Predictions of a model fitted to DFT for known or invented materials (not calculations):

ML-r²SCAN with HSE06 band edges run on purple plague/gallium nitride (10-10) metal-semiconductor junction (remark: this method failed a lab check) finished: barrier height ΦBn = 0.84 eV
ML-HSE06 with spin–orbit coupling run on GaAsSb (Sb fraction 0.1875)/InAsP (P fraction 0.6875), coherently strained to (001)-oriented InAs0.8125P0.1875 (remark: this method failed a lab check) finished: VBM of GaAs0.8125Sb0.1875 relative to InAs0.3125P0.6875 = 0.58 eV
ML-r²SCAN+U run on Sr6Ca4H30Pb5O30 (space group P2_1/c, monoclinic) (remark: without LO-TO splitting) finished: highest optical phonon frequency at Γ = 3684 1/cm
ML-DFT (r2SCAN) run on amorphous As55La27Ta18 oxynitride with 7% N (remark: a learned potential made the glass) finished: energy of formation (E_form) = -2.51 eV/atom
ML-HSE06 with spin–orbit coupling run on InGaAs (In fraction 0.1875)/InAsP (P fraction 0.5625), coherently strained to (001)-oriented GaP (remark: this method failed a lab check) finished: VBM of In0.1875Ga0.8125As relative to InAs0.4375P0.5625 = 0.07 eV
ML-r²SCAN+rVV10 run on bismuth (space group R-3m, rhombohedral), dilute Sn solute finished: dissolution energy from the elemental solute = 0.24 eV
ML-DFT (r2SCAN) run on Pd5SiP (space group P4/mmm), (111) surface finished: work function Φ = 4.76 eV
ML-DFT (r2SCAN) run on AuMo/a-Al2O3 interface (remark: a learned potential made the glass; this method failed a lab check) finished: effective work function = 4.51 eV
ML-hybrid DFT (HSE06) run on NiTiMoO6 (space group P42nm) finished: estimated band-gap energy = 2.57 eV
ML-DFT (r2SCAN) run on NaInP2S6 (space group Fdd2, orthorhombic) finished: shear modulus G = 10.3 GPa
ML-hybrid DFT (HSE06) run on ScInTe3 (space group Cmc2_1, orthorhombic), tellurium self-interstitial (remark: further charges may be stable) finished: E(1+/0) - E_VBM = 0.12 eV
ML-r²SCAN+rVV10 run on amorphous tin-germanium-tellurium (6 at.% Sn, 20 at.% Ge and 74 at.% Te) (remark: a learned potential made the glass) finished: formation energy relative to the pure elements = 0.06 eV/atom